At the ML-r2SCAN level, a neutral Mg vacancy in Mg8InGe3N4 (space group C2/c) (Mg-rich) shows a defect formation energy of 2.24 eV.
At the ML-r2SCAN level, the neutral V_{Nb} defect in hexagonal Nb5Al4 (space group P63/mcm, #193) (niobium-rich environment) shows a defect formation energy of 2.38 eV.
According to ML-r2SCAN, the neutral V_{Ti} defect in hexagonal Ti (titanium) (space group P63/mmc, #194) (titanium-rich environment) has a defect formation energy of 2.32 eV.
At the ML-r2SCAN level, a neutral Tm vacancy in Tm5Pb3Ge (space group F222) (Tm-rich) shows a defect formation energy of 1.80 eV.
At the ML-r2SCAN level, the neutral V_{Bi} defect in tetragonal NbSiBi (space group P4/nmm, #129) (bismuth-rich environment) shows a defect formation energy of 1.77 eV.
According to ML-r²SCAN+rVV10, the neutral V_{S} defect in orthorhombic CaMnAg4W2S8 (space group Pca21, #29) (sulfur-rich environment) has a defect formation energy of 2.78 eV.
According to ML-r2SCAN, a neutral As vacancy in LaZr2As2 (space group Immm) (As-rich) has a defect formation energy of 4.52 eV.
According to ML-r2SCAN, the neutral V_{Nb} defect in orthorhombic ZnNb2S6 (space group Pbcn, #60) (niobium-rich environment) has a defect formation energy of 5.68 eV.